Estimates, from a fitted model

# ML-estimated elastic stiffness constant C44 [GPa]; ML-estimated melting point [K]; ML-estimated volume per atom [Å³ per atom]; ML-estimated polycrystalline bulk modulus [GPa]
TaCrGeC, 115, 1965, 12.51, 210
PdAu4, 48.6, 1311, 16.39, 170
Ta0.96Ru1.04, 77, 2553, 15.77, 250
Rb6Cl4O, 6.6, 854, 33.4, 18
TiMn (Im-3m), 71, 1680, 13.98, 130
Rb2AgLaCl6, 5.8, 858, 31.3, 23
Ca2.99Ba0.01Fe1.96Al0.04Si3O12, 83, 1819, 10.98, 160
Co0.0148Zn0.7252Fe0.18Mg0.08Al2O4, 141, 2018, 9.57, 210
Pd3Ru, 113, 1680, 14.37, 220
V2Sn, 72, 1645, 15.83, 140
Zr2Cu2Te4Cl2O17, 27.1, 1225, 15.18, 53
S0.85O0.15, 6.4, 358, 24.0, 9
CaSn2, 28.3, 1069, 29.1, 39
La0.23Ce0.77B5.86 (Pm-3m, cubic), 84, 2868, 10.28, 170
SiAl3, 25.1, 848, 16.85, 79
HfN0.2425C0.7275, 192, 3973, 12.39, 260